According to ML-r²SCAN, In4Ir2Zr3 (space group P-6) has an interband ε2 at 3 eV of 17. At the ML-r²SCAN level, Au2CuFeCa2Ba2 (space group Amm2) shows an interband ε2 at 3 eV of 5.9. According to ML-r²SCAN, NiDy3Si2 (space group Pnma) has an interband ε2 at 3 eV of 10. According to ML-r²SCAN, Sr4PdCoN2 (space group Amm2) has an interband ε2 at 3 eV of 7.0. At the ML-r²SCAN level, Mo7Al5 (space group C2/m) shows an interband ε2 at 3 eV of 24. At the ML-r²SCAN level, Al2PtNiGa2Mn2 (space group P-4m2) shows an interband ε2 at 3 eV of 13. At the ML-r²SCAN level, ZnIn4Sr2Si3 (space group P-4m2) shows an interband ε2 at 3 eV of 18. According to ML-r²SCAN, Sm21Ca4Na7 (space group I4mm) has an interband ε2 at 3 eV of 6.9.